Estimates for ideal, clean interfaces

| formula | method | remark | ideal work of separation [J/m2] |
|---|---|---|---|
| rhombohedral PdCoO$_{2}$ (01$\bar{1}$2) on a zinc-blende BeTe (110) substrate | ML-predicted r2SCAN+rVV10 | this method failed a lab check: work of separation | 0.98 |
| tetragonal TiSb$_{2}$ (101) on a tetragonal MgF$_{2}$ (110) substrate | ML-predicted r2SCAN+rVV10 | this method failed a lab check: work of separation | 0.51 |
| tetragonal WSi$_{2}$ (101) on a tetragonal CuGaSe$_{2}$ (101) substrate | ML-predicted r2SCAN+rVV10 | this method failed a lab check: work of separation | 1.34 |
| D03 LaMg$_{3}$ (110) on an orthorhombic Ti$_{3}$B$_{4}$ (001) substrate | ML-predicted r2SCAN+rVV10 | - | 2.2 |
| rock-salt ThP (100) on a cubic Ba$_{3}$SnO (100) substrate | ML-predicted r2SCAN+rVV10 | - | 1.03 |
| P63/mmc Ti(0001) on P63/mmc Nb4AlC3(0001) | ML-predicted r2SCAN+rVV10 | - | 4.57 |
| cubic SnTe (100) on an anti-Ruddlesden-Popper Ca$_{4}$P$_{2}$O (001) substrate | ML-predicted r2SCAN+rVV10 | - | 1.02 |
| fcc Cu (110) on a cubic CoSi (110) substrate | ML-predicted r2SCAN+rVV10 | - | 3.34 |
| orthorhombic Ag$_{3}$PS$_{4}$ (100) on a tetragonal Ba$_{2}$ZrO$_{4}$ (001) substrate | ML-predicted r2SCAN+rVV10 | - | 0.81 |
| B2 HoMg (110) on an orthorhombic MoO$_{3}$ (100) substrate | ML-predicted r2SCAN+rVV10 | this method failed a lab check: work of separation | 4.75 |
| tetragonal PtS (112) on a cubic C (100) substrate | ML-predicted r2SCAN+rVV10 | - | 2.23 |
| hexagonal ZrB$_{2}$ (0001) on an orthorhombic BaSiN$_{2}$ (010) substrate | ML-predicted r2SCAN+rVV10 | this method failed a lab check: work of separation | 1.03 |
| hexagonal SrAs (10$\bar{1}$0) on a cubic Li$_{2}$Se (110) substrate | ML-predicted r2SCAN+rVV10 | - | 0.82 |
| Fm-3m VN(100) on Fd-3m Fe3O4(100) | ML-predicted r2SCAN+rVV10 | - | 2.97 |
| hexagonal SrPd$_{5}$ (10$\bar{1}$0) on a hexagonal MgTe (10$\bar{1}$0) substrate | ML-predicted r2SCAN+rVV10 | this method failed a lab check: work of separation | 1.62 |
| orthorhombic PtGeSe (010) on a cubic NbRuSb (100) substrate | ML-predicted r2SCAN+rVV10 | - | 2.24 |
| rhombohedral NaYS$_{2}$ (10$\bar{1}$4) on an orthorhombic SiS$_{2}$ (010) substrate | ML-predicted r2SCAN+rVV10 | - | 0.35 |
| cubic Ge (110) on a cubic MgTe$_{2}$ (110) substrate | ML-predicted r2SCAN+rVV10 | - | 1.17 |
| tetragonal Ca$_{2}$ZnN$_{2}$ (110) on a monoclinic MgV$_{2}$O$_{6}$ (001) substrate | ML-predicted r2SCAN+rVV10 | - | 1.41 |
| hexagonal TiSe (10$\bar{1}$0) on a cubic PtAl (100) substrate | ML-predicted r2SCAN+rVV10 | - | 1.28 |
| tetragonal Nb$_{5}$Si$_{3}$ (101) on a tetragonal Sn (100) substrate | ML-predicted r2SCAN+rVV10 | - | 2.58 |
| L12 NbRh$_{3}$ (110) on a rhombohedral PrAlO$_{3}$ (11$\bar{2}$0) substrate | ML-predicted r2SCAN+rVV10 | this method failed a lab check: work of separation | 2.42 |
| orthorhombic MgB$_{4}$ (001) on a monoclinic Al$_{2}$O$_{3}$ (100) substrate | ML-predicted r2SCAN+rVV10 | - | 0.89 |
| monoclinic XeF$_{3}$ (11$\bar{1}$) on a cubic PbSe (100) substrate | ML-predicted r2SCAN+rVV10 | - | 1.52 |